compound	space group	case	theory	remark	result
Ni(111) on BaO-ended BaSnO3(001) (cubic perovskite structure)	-	-	ML-r²SCAN+rVV10 with HSE06 band edges	-	n-type Schottky barrier height -0.19 eV
AsCa$_{2}$CuZn$_{2}$Si$_{3}$	Cmcm	(131) surface plane	ML-LDA	-	surface formation energy 1.00 J/m²
RuPd$_{2}$Sn$_{7}$	I4/mmm	(211) surface plane	ML-r²SCAN	-	E$_{ad}$ of F using r²SCAN -0.71 eV
amorphous 76.8SiO$_{2}$·15.1CaO·5.4Na$_{2}$O·2.7La$_{2}$O$_{3}$	-	-	ML-r²SCAN+rVV10	a learned potential made the glass	formation energy per atom -3.05 eV per atom
Li8Zn2Ge6Te9S3	Cm	-	ML-GW (G0W0 from r²SCAN)	-	predicted energy gap 1.57 eV
amorphous 36.1La$_{2}$O$_{3}$·63.9ZrO$_{2}$	-	-	ML-r²SCAN+rVV10	a learned potential made the glass	modulus of elasticity 101 GPa
a-Ga$_{75}$Al$_{20}$H$_{5}$ (2.715 g/cc)	-	-	ML-r²SCAN+rVV10	a learned potential made the glass	modulus of elasticity 111 GPa
monolayer ZrSe$_{2}$/W (110) interface	-	-	ML-r²SCAN+rVV10 with HSE06 band edges	this method failed a lab check	n-type Schottky barrier height 0.37 eV